To the reader: each result here is what a machine-learned model estimates the named functional would give, not a calculation or measurement. Some random noise has been added.

ML-estimated r2SCAN predicts the interfacial segregation energy (energy at the preferred interface site, taking the semiconductor interior as zero) for one Ag atom in an interstitial position at the buried interface of Sc2Pt-covered Si(111) (remark: an idealized interface) to be -0.9 eV.
Checked the ML-estimated r2SCAN interface segregation energy (lowest-energy interface site minus semiconductor bulk site) for Se on the Si sublattice at the Si(110) face beneath a layer of Hf4CuSi4 (remark: an idealized interface) and got about -3.1 eV.
In this work, the segregation energy per atom (most stable interface position minus a position inside the semiconductor) for YGe on Si(111) with a single Zn interstitial at the interface (remark: an idealized interface) at the ML-estimated r2SCAN level is about -1.4 eV.
For a system consisting of Be substituting for Si at the interface of Ni3Sb on Si(111) (remark: an idealized interface), the ML-estimated r2SCAN segregation energy per dopant atom is -1.5 eV.
Property: interface segregation energy (referenced to the dopant inside the semiconductor, negative if the best interface site attracts it); system: a single Zn interstitial placed at the VGe2 (CrSi2 type)-on-Si(001) interface (remark: an idealized interface); ML-estimated r2SCAN value: about -2.6 eV.
ML-estimated r2SCAN | an extra Ti atom between lattice sites at the V3Si/SiGe(001) interface (remark: an idealized interface) | segregation energy per dopant atom | -2.2 eV
[ML-estimated r2SCAN] The interface segregation energy (referenced to the dopant inside the semiconductor, negative if the best interface site attracts it) for the Pt interstitial at the amorphous SiO2/SiGe3(001) interface (remark: an idealized interface; a learned potential made the glass) is about -0.8 eV.
Turning to Fe at an interstitial site at the LaZn/Si(001) interface (remark: an idealized interface), the ML-estimated r2SCAN interface segregation energy (lowest-energy interface site minus semiconductor bulk site) amounts to -2.2 eV.
ML-estimated r2SCAN interfacial segregation energy for the YGe (CrB type)/Si(110) heterointerface hosting Fe at an interstitial site (remark: an idealized interface): -3.53 eV.
In the ML-estimated r2SCAN description of S at an interstitial site sitting between the NiGa film and the Ge(001) surface (remark: an idealized interface), the segregation energy (negative when the best interface site is more stable than a site inside the semiconductor) is about -1.8 eV.
The short answer is that the ML-estimated r2SCAN segregation energy for an interstitial Mn atom placed at the W5Si3-on-Si(111) interface (remark: an idealized interface) is -2.8 eV.
